# Predictions of a model fitted to DFT for real and hypothetical materials

When CsAgO(110) [I4/m]/AlGaN2(010) [Pmc21] [wurtzite (10-10)] is calculated with ML-r²SCAN+rVV10 (remark: this method failed a lab check), the work of separation is 0.79 J/m².

When MgAg(100) [Pm-3m]/calcium chromate (110) [I41/amd] is calculated with ML-r²SCAN+rVV10 (remark: this method failed a lab check), the work of separation is 1.93 J/m².

When LaRh(010) [Cmcm]/HZO(101) [P-1] [baddeleyite (-101)] is calculated with ML-r²SCAN+rVV10 (remark: this method failed a lab check), the work of separation is 1.60 J/m².

When Pmmn Ag3Sn(100) on Fm-3m Pt(100), fit 4 is calculated with ML-r²SCAN+rVV10 (remark: this method failed a lab check), the work of separation is 3.56 J/m².

When Mo3Ge(111) [Pm-3n]/Ti5Al2C3(0001) [R-3m] is calculated with ML-r²SCAN+rVV10 (remark: this method failed a lab check), the work of separation is 4.53 J/m².

We ran ML-r²SCAN+rVV10 on LaMg(110) [Pm-3m]/hafnium tritelluride (001) [P21/m] (remark: this method failed a lab check) and found that its work of separation is 1.69 J/m².

We ran ML-r²SCAN+rVV10 on PtSb(10-10) [P63/mmc]/nickel antimonide (10-10) [P63/mmc] (remark: this method failed a lab check) and found that its work of separation is 1.23 J/m².

We ran ML-r²SCAN+rVV10 on silver(110) [Fm-3m]/Co2MnGa(110) [Fm-3m] (remark: this method failed a lab check) and found that its work of separation is 2.52 J/m².